amorphous Si44La42Al14 oxynitride with 9% N | ML-DFT (r2SCAN) (remark: a learned potential made the glass) | ΔE_f: -3.15 eV atom⁻¹
glassy La0.4Si0.28Al0.21Ta0.11O1.75 | ML-DFT (r2SCAN) (remark: a learned potential made the glass) | ΔE_f: -3.34 eV atom⁻¹
glassy Te0.46Ge0.22Si0.15Se0.09As0.08 | ML-r²SCAN+D3 (remark: a learned potential made the glass) | ΔE_f: 0.02 eV atom⁻¹
melt-quenched amorphous Si-La-O-N (cation ratio Si:La = 92:8, N/(N+O) = 0.06) | ML-DFT (r2SCAN) (remark: a learned potential made the glass) | ΔE_f: -2.83 eV atom⁻¹
glassy Si0.65Sr0.23La0.12O1.71 | ML-DFT (r2SCAN) (remark: a learned potential made the glass) | ΔE_f: -3.14 eV atom⁻¹
amorphous As40Si60 | ML-r²SCAN+D3 (remark: a learned potential made the glass) | ΔE_f: -0.29 eV atom⁻¹
glassy S0.64As0.22Ga0.14 | ML-r²SCAN+D3 (remark: a learned potential made the glass) | ΔE_f: -0.24 eV atom⁻¹
glassy gallium yttrium oxynitride (Ga0.86Y0.14O0.797N0.468) | ML-DFT (r2SCAN) (remark: a learned potential made the glass) | ΔE_f: -1.81 eV atom⁻¹